These calculated values have been blurred a little, so none is exact

## 2H-AlN, Hf on the Al sublattice next to Hf at a site normally held by Al
approximate HSE06 results
transition level above valence band (+2/+1): 3.49 eV

## monoclinic HfO2, Sc on Hf's site next to interstitial Li
approximate HSE06 results
remark: some electrons of Sc_Hf–Li_i(-1) may be the host's own
E(0/-1) − E_VBM: 5.34 eV